Estimates, from a fitted model

ML-estimated elastic modulus [GPa]
Ba$_5$Ti$_2$N$_6$: 82
ZrTa$_5$C$_6$ (space group Fm-3m, no. 225): 508
HoPS$_4$: 53
Lu$_{1.9}$Mg$_{0.1}$Ga$_8$Co: 127
Al$_{0.95}$Sn$_{0.05}$ (space group R-3m, no. 166): 86
YbGa$_3$ (space group Pm-3m, no. 221): 102
Eu$_2$Yb$_2$Lu$_2$Si$_6$S$_{21}$ (space group C2/m, no. 12): 60
TbCa$_{13}$: 20.5